Surrogate-model predictions

## P6_3/mmc VP(10-10)/P4_2/mnm TiO2(110)
estimated r²SCAN+rVV10 results
remark: this method failed a lab check: work of separation
ideal work of separation: 0.68 J m⁻²

## Fm-3m DyH2(110)/Fm-3m Ag(111)
estimated r²SCAN+rVV10 results
ideal work of separation: 1.62 J m⁻²

## P-6m2 ZrTe(10-11)/Fm-3m K2Pt(110)
estimated r²SCAN+rVV10 results
remark: this method failed a lab check: work of separation
ideal work of separation: 1.62 J m⁻²

## P-3m1 TiSe2(0001)/P4/nmm BaHCl(001)
estimated r²SCAN+rVV10 results
remark: this method failed a lab check: work of separation
ideal work of separation: 0.29 J m⁻²

## P6_3/mmc PtSb(10-11)/C2/m HgCdO2(11-1)
estimated r²SCAN+rVV10 results
remark: this method failed a lab check: work of separation
ideal work of separation: 1.1 J m⁻²

## P2_13 RuSi(110)/R-3m RbLaSe2(10-14)
estimated r²SCAN+rVV10 results
ideal work of separation: 0.88 J m⁻²

## Fm-3m Co2MnSn(111)/C2/c SrGa4O7(110)
estimated r²SCAN+rVV10 results
remark: this method failed a lab check: work of separation
ideal work of separation: 2.08 J m⁻²

## Nb(110) coating on PtSi(011) (MnP structure)
estimated r²SCAN+rVV10 results
remark: this method has passed no lab check, and failed one on pairs that react
ideal work of separation: 3.63 J m⁻²

## P6/mmm VB2(10-11)/Fm-3m LuS(100)
estimated r²SCAN+rVV10 results
ideal work of separation: 2.15 J m⁻²

## Cmce CoGe2(110)/Pmc2_1 InGaN2(100) [wurtzite (11-20)]
estimated r²SCAN+rVV10 results
remark: this method failed a lab check: work of separation
ideal work of separation: 2.41 J m⁻²

## Fm-3m BaSe(100)/Fm-3m ZrO2(111)
estimated r²SCAN+rVV10 results
ideal work of separation: 0.5 J m⁻²

## Fm-3m VN(100)/Fm-3m TaN(100)
estimated r²SCAN+rVV10 results
ideal work of separation: 1.91 J m⁻²

## Pm-3m HfRu(110)/P6_3/mmc Sm(0001)
estimated r²SCAN+rVV10 results
ideal work of separation: 3.14 J m⁻²

## P-3m1 Zr5Te6(11-20) on P63/mmc InSe(0001)
estimated r²SCAN+rVV10 results
remark: this method failed a lab check: work of separation
ideal work of separation: 0.53 J m⁻²

## P6/mmm YSi2(10-11)/C2/m Gd3BiO3(20-1)
estimated r²SCAN+rVV10 results
remark: this method failed a lab check: work of separation
ideal work of separation: 1.46 J m⁻²

## P6_3/mmc Ru(0001)/Cmm2 V2MoO8(010)
estimated r²SCAN+rVV10 results
remark: this method failed a lab check: work of separation
ideal work of separation: 2.34 J m⁻²

## P6/mmm HfB2(10-11)/I4/mmm VNi3(112)
estimated r²SCAN+rVV10 results
ideal work of separation: 4.79 J m⁻²

## R-3c Ni3C(01-12)/P6_3mc MgTe(11-20)
estimated r²SCAN+rVV10 results
remark: this method failed a lab check: work of separation
ideal work of separation: 1.64 J m⁻²

## Ga(010) coating on CaTiO3(100) (orthorhombic perovskite structure)
estimated r²SCAN+rVV10 results
remark: this method failed a lab check: a work of adhesion's change between two substrates
ideal work of separation: 0.83 J m⁻²

## Pm-3m ScAl3(111) on P-6m2 WC(10-10)
estimated r²SCAN+rVV10 results
ideal work of separation: 3.54 J m⁻²

## Pm-3m MgAu(111)/P4mm BaTiO3(110)
estimated r²SCAN+rVV10 results
remark: this method failed a lab check: work of separation
ideal work of separation: 1.32 J m⁻²

## Pm-3m SrTl(110)/F-43m InP(110)
estimated r²SCAN+rVV10 results
remark: this method failed a lab check: work of separation
ideal work of separation: 1.5 J m⁻²

## Pm-3m CoGa(110) on Pnma SrHfO3(101)
estimated r²SCAN+rVV10 results
remark: this method failed a lab check: work of separation
ideal work of separation: 1.39 J m⁻²

## Im-3m Fe(110)/I222 Ag2BaSnS4(100)
estimated r²SCAN+rVV10 results
remark: this method failed a lab check: work of separation
ideal work of separation: 2.03 J m⁻²

## P4/mmm TiAl(101) on I-42d ZnSnAs2(110)
estimated r²SCAN+rVV10 results
remark: this method failed a lab check: work of separation
ideal work of separation: 1.82 J m⁻²

## I4/mmm ZrH2(101)/I4/mmm Sr2TiO4(001)
estimated r²SCAN+rVV10 results
remark: this method failed a lab check: work of separation
ideal work of separation: 0.94 J m⁻²

## R-3m MoB2(10-11) on P63/mmc Lu(0001)
estimated r²SCAN+rVV10 results
ideal work of separation: 4.77 J m⁻²

## Fm-3m YB12(100)/P-43m Cu3TaS4(100)
estimated r²SCAN+rVV10 results
remark: this method failed a lab check: work of separation
ideal work of separation: 1.2 J m⁻²

## Fm-3m SnF3(100)/Fm-3m SrSe(100)
estimated r²SCAN+rVV10 results
ideal work of separation: 0.62 J m⁻²

## Cmce P(010)/F-43m ZnSe(110)
estimated r²SCAN+rVV10 results
ideal work of separation: 0.23 J m⁻²

## R-3c TeO3(11-20) on P-3m1 HfS2(0001)
estimated r²SCAN+rVV10 results
ideal work of separation: 0.89 J m⁻²

## P4_2/mnm TaO2(110)/P6/mmm NbAu2(10-10)
estimated r²SCAN+rVV10 results
ideal work of separation: 3.08 J m⁻²